A machine-learned model estimated all of the following values to approximate the stated functional; they are not calculations or measurements. Some random noise has been added.

Modelling Ni(001) bonded to ZrO2(-111) (baddeleyite structure) with 6.8e14 Si atoms per square centimetre in between (remark: this method failed a lab check: a work of adhesion's change between two substrates) with estimated r2SCAN+rVV10, one finds that the film-substrate work of separation (including relaxation, with the impurity remaining on the surface where it is more stable) is about 1.6 J/m².
The film-substrate work of separation (including relaxation, with the impurity remaining on the surface where it is more stable) that estimated r2SCAN assigns to the Ag(001)/C49-type TiSi2(111) junction incorporating 6.8 atoms/nm² of B (remark: not checked against measurements) is 1.2 J/m2.
At the estimated r2SCAN level, the best-site segregation energy (interface minus semiconductor interior) for the VN/Si(110) heterointerface hosting the Ga-on-Si substitution (remark: an idealized interface) is -0.49 eV.
Estimated defect-pair binding energy (all species neutral, positive for attraction) for Mo on the C sublattice and the Zn interstitial in adjacent positions in the C lattice (estimated HSE06): 4.4 eV.
Within the estimated r2SCAN+rVV10 approximation, the relaxed work of separation (impurity left on the energetically preferred surface) for Al3Sc(111)/C49-type TiSi2(001) with Cl at a coverage of 0.95 ML between film and substrate (remark: this method has passed no lab check, and failed one on pairs that react) takes the value 0.20 J/m².
For Fe at a site normally held by Ge adjacent to an extra B atom between lattice sites in SiGe (F-43m), we find the estimated HSE06 binding energy (energy released when two neutral defects form a neutral pair) to be 2.7 eV.
Estimated bulk-to-interface transfer energy (dopant energy at the best interface site minus that in the semiconductor) for the Hf_i defect at the plane of contact between PtGe2 (CaCl2 type) and Ge(001) (remark: an idealized interface) (estimated r2SCAN): -3.6 eV.
Note on an adsorbed Au atom directly beside a single Ga atom replacing W in monolayer WSe2: association energy (energy released on pairing, with all species neutral) with estimated HSE06 is 1.56 eV.
We report the estimated r2SCAN+rVV10 relaxed interfacial work of separation for Co(0001) deposited over B impurities at 4.5e14 cm⁻² on N-ended MoN(11-20) (δ-MoN structure) (remark: this method has passed no lab check, and failed one on pairs that react) as 2.7 J/m².
Note on Cu at an interstitial site adjacent to an interstitial Ni atom in Ge (Fd-3m): pair binding energy (neutral charge states, negative if unbound) with estimated HSE06 is about 0.7 eV.
